Estimates, from a fitted model

For each compound: ML-estimated formation enthalpy per atom [eV/atom]; ML-estimated highest phonon frequency [cm⁻¹]; ML-estimated incompressibility [GPa]; ML-estimated volume per atom [Å³]; ML-estimated heat conductivity [W/(m K)]
Ga2MgH8 = 0.00 2115 11.8 13.66 4.43
NbI3 = -0.63 251 19.3 32.9 1.17
Hf7IrSi3Cu10 = -0.50 377 161 14.96 6.6
Tb2NiGe3 = -0.83 251 92 19.42 11.3
Ho3AlCoS7 (P63) = -1.82 458 73 20.0 1.29
Mg11Ir4 = -0.29 327 81 18.39 33.5
FeCl = -0.83 294 32.6 19.20 3.18
HfB1.44Al0.48 = -0.90 753 206 11.78 43.7
KCl0.96Br0.04 = -2.27 154 18.0 31.4 4.51
ErVHg3S7 = -0.83 444 44.6 23.0 0.57
V2S5 = -0.83 548 40.8 18.28 3.46
CuRb4Br6 = -1.60 194 13.8 35.2 0.68
orthorhombic PbBrI (Pnma) = -0.76 144 20.5 33.8 0.454
MnH2 = -0.12 1483 73 7.64 13.4
Al1.44Cu0.56Nb = -0.44 443 157 15.27 27.3
WMo3Sr3Na4O14 = -2.45 809 96 13.06 2.17